Approximate values: calculated results with some random noise added.

In the case of phosphorus interstitial migration in tetragonal SrTiO3 (I4/mcm, tetragonal, 5+ charge state), the migration energy (Em) for three-dimensional transport from approximate DFT-r2SCAN is 2.68 eV.
Approximate DFT-HSE06 | v_O-mediated S_O diffusion in hexagonal BeO (P63mc, wurtzite, 2+ charge state) | energy barrier for migration within the (0 0 1) plane | 2.9 eV
Modelling zirconium interstitial migration in hexagonal BeO (P63mc, wurtzite, 4+ charge state) (remark: In r2SCAN a form with the displaced host atom further from the guest, or the host further rearranged, lies up to 0.1 eV below the lowest compact form) with approximate DFT-HSE06, one finds that the migration energy (Em) for three-dimensional transport is 1.74 eV.
The table lists the approximate DFT-HSE06 energy barrier for migration within the (0 0 1) plane for Ni migration by the interstitial mechanism in LiTaO3 (R3c, rhombohedral, charge +2, unpaired electrons: 2) as about 2.02 eV.
